ML-r2SCAN+U predicts that NaTl2WF6 (space group C2/m) (at 300 K) has an isotopically pure lattice thermal conductivity of 0.67 W/(m K).

ML-r²SCAN predicts that GeO13Sc2Ti4 (space group Cm, monoclinic) has a mean lattice thermal conductivity with one isotope of each element at 300 K by the Boltzmann equation in r2SCAN of 4.6 W/(m K).

ML-r²SCAN gives CuF6Sr2 (space group Cmce, orthorhombic) (calculated at 300 K) an isotopically pure lattice thermal conductivity of 2.63 W/(m K).

ML-r²SCAN gives BeMgTe2 (space group I-42d, tetragonal) (temperature: 300) a mean lattice thermal conductivity with one isotope of each element at 300 K by the Boltzmann equation in r2SCAN of 17.3 W/(m K).

ML-r²SCAN gives S6ScTb3 (space group Ia-3, cubic) a mean lattice thermal conductivity with one isotope of each element at 300 K by the Boltzmann equation in r2SCAN of 4.3 W/(m K).

ML-r²SCAN gives Cu23O24Sn (space group P-1, triclinic) (calculated at 300 K) an isotopically pure lattice thermal conductivity of 9.5 W/(m K).

ML-r²SCAN gives Ga2Mg2O3Se (space group C2, monoclinic) a mean lattice thermal conductivity with one isotope of each element at 300 K by the Boltzmann equation in r2SCAN of 12.6 W/(m K).

ML-r²SCAN predicts that Ca2Ge (space group Pnma) (at 300 K) has an isotopically pure lattice thermal conductivity of 1.82 W/(m K).

ML-r2SCAN+U predicts that RuSb2O5 (space group Pnma) (at 300 K) has an isotopically pure lattice thermal conductivity of 3.02 W/(m K).

ML-r²SCAN gives C4Cl2MgN8Sr4 (space group P2_1/c, monoclinic) (calculated at 300 K) an isotopically pure lattice thermal conductivity of 1.57 W/(m K).

ML-r2SCAN+rVV10 gives Bi2Mg2Sr (space group P-3m1, trigonal) a mean lattice thermal conductivity with one isotope of each element at 300 K by the Boltzmann equation in r2SCAN of 6.0 W/(m K).

ML-r2SCAN+rVV10 gives NbRb9S2Se6Ta2Te4 (space group P1, triclinic) (temperature: 300) a mean lattice thermal conductivity with one isotope of each element at 300 K by the Boltzmann equation in r2SCAN of 0.256 W/(m K).

ML-r²SCAN predicts that stillwellite-type AsBBaO5 (calculated at 300 K) has an isotopically pure lattice thermal conductivity of 1.62 W/(m K).

ML-r²SCAN gives N3SbZn2 (space group Imm2, orthorhombic) (temperature: 300) a mean lattice thermal conductivity with one isotope of each element at 300 K by the Boltzmann equation in r2SCAN of 54 W/(m K).

ML-r²SCAN predicts that ordered In0.5Ga0.5AlS3 (space group C2/c, monoclinic) has a mean lattice thermal conductivity with one isotope of each element at 300 K by the Boltzmann equation in r2SCAN of 1.85 W/(m K).

ML-r2SCAN+rVV10 predicts that ordered SrSe0.75S0.25 (space group R3m, rhombohedral) has a mean lattice thermal conductivity with one isotope of each element at 300 K by the Boltzmann equation in r2SCAN of 4.1 W/(m K).

ML-r²SCAN gives La2Se4Zn (space group Fd-3m, cubic) (calculated at 300 K) an isotopically pure lattice thermal conductivity of 2.09 W/(m K).

ML-r²SCAN predicts that CuO2Pu (space group P6_3/mmc, hexagonal) (calculated at 300 K) has an isotopically pure lattice thermal conductivity of 14.0 W/(m K).

ML-r²SCAN gives CuF32Ge8Zn7 (space group C2/c, monoclinic) (calculated at 300 K) an isotopically pure lattice thermal conductivity of 0.89 W/(m K).

ML-r²SCAN gives Ca2BiSbO6 (space group P21/c) (at 300 K) an isotopically pure lattice thermal conductivity of 2.75 W/(m K).

ML-r2SCAN+rVV10 predicts that CdCl10Li2MgSe (space group P-1, triclinic) has a mean lattice thermal conductivity with one isotope of each element at 300 K by the Boltzmann equation in r2SCAN of 0.89 W/(m K).

ML-r²SCAN predicts that As3CuMg2O12Y (space group P2_1/c, monoclinic) (calculated at 300 K) has an isotopically pure lattice thermal conductivity of 3.9 W/(m K).

ML-r2SCAN+rVV10 gives AlCdSbSe (space group R3m, rhombohedral) a mean lattice thermal conductivity with one isotope of each element at 300 K by the Boltzmann equation in r2SCAN of 8.8 W/(m K).

ML-r²SCAN gives NaBaBr3 (space group Pnma) a mean lattice thermal conductivity with one isotope of each element at 300 K by the Boltzmann equation in r2SCAN of 0.50 W/(m K).